Learned estimates of DFT results for possibly hypothetical materials (not first-principles results)

According to ML-DFT-r2SCAN, amorphous Mg52S48 oxynitride with 38% N (remark: a learned potential made the glass) has an energy of formation per atom of -1.90 eV per atom.
At the ML-r2SCAN+D3 level, germanium-antimony-tellurium-selenium glass (14 at.% Ge, 32 at.% Sb, 46 at.% Te and 8 at.% Se) (remark: a learned potential made the glass) shows an energy of formation per atom of 0.00 eV per atom.
At the ML-DFT-r2SCAN level, Si19.4Ti18O38.2N24.4 glass (remark: a learned potential made the glass) shows an energy of formation per atom of -2.15 eV per atom.
At the ML-DFT-r2SCAN level, La25.7Mg11.6Ti4.1O58.5 glass (remark: a learned potential made the glass) shows an energy of formation per atom of -3.25 eV per atom.
At the ML-DFT-r2SCAN level, La21.8Si15.2O63 glass (remark: a learned potential made the glass) shows an energy of formation per atom of -3.44 eV per atom.
According to ML-DFT-r2SCAN, Si29.4Al4.5Ta3.3O40.8N22 glass (remark: a learned potential made the glass) has an energy of formation per atom of -2.17 eV per atom.
According to ML-r2SCAN+D3, germanium-antimony-selenium glass (4 at.% Ge, 30 at.% Sb and 66 at.% Se) (remark: a learned potential made the glass) has an energy of formation per atom of -0.15 eV per atom.
At the ML-r2SCAN+D3 level, amorphous Ga43S52Se5 (remark: a learned potential made the glass) shows an energy of formation per atom of -0.77 eV per atom.